1. AuCu3 on Cd2SeTe(001): ML-r²SCAN interface energy 0.84 J/m²
2. glassy Rh₅₆Ta₂₄P₂₀: ML-r²SCAN (remark: a learned potential made the glass; the modulus is about 15% above a fully relaxed glass's) Young's modulus 149 GPa
3. orthorhombic BaTiO₃(100)/Ta(110) stack: ML-r2SCAN+rVV10 (remark: this method failed a lab check) work of separation 3.03 J/m²
4. Nb (space group Im-3m), dilute Rh solute: ML-r²SCAN heat of solution from its element -1.41 eV
5. Sc₂RhB₆ (space group Pbam), (121)-oriented surface: an ML model of the study of adsorption in HSE06 (starting from r2SCAN's structures) adsorption energy of H by HSE06 -1.18 eV
6. TaLiP (space group Pnma), (012)-oriented surface: ML-r²SCAN work function 3.44 eV
7. Zn6AuAl2 (space group P-62m): ML-r2SCAN+rVV10 predicted band gap 0.00 eV
8. Ta₃VSe₂N₂ (space group R3m): ML-r2SCAN, from the Fermi surface mean plasma frequency 2.35 eV
9. interface of In₀.₁₂₅Al₀.₈₇₅As with Zn₀.₄₃₇₅Cd₀.₅₆₂₅S₀.₅Te₀.₅, (001) orientation, at the in-plane lattice constant of GaAs: ML-HSE06+SOC (remark: this method failed a lab check) hole barrier from the first layer into the second -0.13 eV
10. Ag₂MnAsSeS₃ (space group Cm), Hᵢ, defect formation energy minimized over growth conditions: ML-r2SCAN with HSE06 band edges (remark: further charges may be stable) formation energy with Fermi level in mid gap 1.17 eV
11. Lu₃Mn₃Ga₂Si (space group P-62m), (10-10)-oriented surface: ML-GGA-PBEsol surface energy 1.81 J/m²
12. R-3m Sr3P2O8(0001) on I4mm BaSrTi2O6(110) [perovskite (100)]: ML-r2SCAN+rVV10 with HSE06 band edges valence offset (film less substrate) -0.64 eV
13. Tl in hcp Co at 450 K: ML-r²SCAN free energy of segregation to grain boundaries -0.84 eV
14. Ce2Th3Mn3Br23Cl (space group P1): ML-r2SCAN+U+rVV10 mean electron mass 47 electron masses
15. Y₃Cr₃WN₃O₁₁ (space group C2/c): ML-r²SCAN shear modulus 78 GPa
16. In₁₁Rh₃S₂₁ (space group P6₃cm): ML-HSE06 predicted band gap 1.68 eV
17. La₂Mn₂O₇ (space group Fd-3m), O vacancy (Va_O) diffusion, ion charge: -2, path: the easiest: ML-r2SCAN+U on a learned potential's paths migration barrier 0.82 eV
18. RbTaN2 (space group Cc): ML-r²SCAN energy of formation -1.05 eV per atom
19. Ni₃Si(100)/Zn₂V₂O₇(110) stack: ML-r2SCAN+rVV10 (remark: this method failed a lab check) work of separation 2.00 J/m²
20. Si₂N₂O(110) covered by Pd₃B(001): ML-r2SCAN+rVV10 with HSE06 band edges (remark: this method failed a lab check) electron barrier 4.34 eV
21. La₃HoSc₄Ir₄ (space group Pm): ML-r²SCAN plasma frequency 2.20 eV
22. Li3CaYSiN4 (space group C2/m): ML-r²SCAN hole mass 1.22 m_e
23. Dy₅C₂Br₉ (space group P2₁/c): ML-HSE06 (remark: 4f levels left out) predicted band gap 2.08 eV
24. CuAu(101) deposited on YTaO₄(010) (M′-fergusonite type): ML-r2SCAN+rVV10 (remark: this method failed a lab check) work of separation 0.58 J/m²
25. Ga(010) on MgWO4(010) (wolframite structure): ML-r2SCAN+rVV10 (remark: this method failed a lab check) work of separation 0.47 J/m²
26. Li₃V₃AgAsSe₈ (space group R-3m): ML-r²SCAN energy of formation -0.82 eV per atom
27. Dy₃MgFe₂PtZn₂ (space group Amm2): ML-r²SCAN shear modulus 32.3 GPa
28. C₃H₉Cl₄SSb (space group C2/c): ML-r2SCAN+rVV10 predicted band gap 3.29 eV
29. Sc(VO₃)₃ (space group R3m): ML-r2SCAN+rVV10 hole mass 5.0 m_e
30. Ia-3 Mg3P2(110) on P4mm BaTiO3(110), fit 2: ML-r2SCAN+rVV10 with HSE06 band edges valence offset (film less substrate) 2.63 eV
31. Y in Ag at 500 K: ML-r²SCAN free energy of segregation to grain boundaries -0.43 eV
32. MgBe₂H₆ (space group Ibam): ML-r²SCAN predicted band gap 5.29 eV